Surrogate-model predictions for materials that may not exist (not simulated directly).

We ran ML-r2SCAN+rVV10 on amorphous (HfO₂)₀.₈₂₅(Y₂O₃)₀.₁₃(SiO₂)₀.₀₄₅ (remark: a learned potential made the glass) and found that its Young's modulus (Y) is 138 GPa.

When amorphous Ge₁₀Sb₁₉Te₆₄Se₇ (at.%) is calculated with ML-r2SCAN+rVV10 (remark: a learned potential made the glass), the Young's modulus (Y) is 21 GPa.

We ran ML-r2SCAN+rVV10 on amorphous (SiO₂)₀.₇₆₁(P₂O₅)₀.₀₈₇(ZrO₂)₀.₁₅₂ (remark: a learned potential made the glass) and found that its Young's modulus (Y) is 64 GPa.

We ran ML-r2SCAN+rVV10 on amorphous N₄₅Si₄₁C₁₄ (ρ = 2.308 g/cm³) (remark: a learned potential made the glass) and found that its Young's modulus (Y) is 168 GPa.

We ran ML-r2SCAN+rVV10 on amorphous C36H42Si22 at 2.283 g/cm³ (remark: a learned potential made the glass) and found that its Young's modulus (Y) is 165 GPa.

When amorphous GeO₂–TiO₂ (85 mol% GeO₂, 15 mol% TiO₂) is calculated with ML-r2SCAN+rVV10 (remark: a learned potential made the glass), the Young's modulus (Y) is 45 GPa.

When amorphous Si₀.₆₉Ca₀.₁₆Zr₀.₁₅O₁.₄₅N₀.₂₆ is calculated with ML-r2SCAN+rVV10 (remark: a learned potential made the glass), the Young's modulus (Y) is 89 GPa.

We ran ML-r2SCAN+rVV10 on amorphous Si56Sr28Al10La6 oxide (remark: a learned potential made the glass) and found that its Young's modulus (Y) is 67 GPa.

We ran ML-r2SCAN+rVV10 on amorphous MgO–ZnO–PbO (83 mol% MgO, 12 mol% ZnO, 5 mol% PbO) (remark: a learned potential made the glass) and found that its Young's modulus (Y) is 112 GPa.

We ran ML-r2SCAN+rVV10 on amorphous Al65Y20Zr15 oxide (remark: a learned potential made the glass) and found that its Young's modulus (Y) is 137 GPa.

We ran ML-r2SCAN+rVV10 on amorphous Al₆₉C₁₁N₁₁H₉ (at.%, ρ = 2.025 g/cm³) (remark: a learned potential made the glass) and found that its Young's modulus (Y) is 106 GPa.

When amorphous Zr96Si4 oxide is calculated with ML-r2SCAN+rVV10 (remark: a learned potential made the glass), the Young's modulus (Y) is 138 GPa.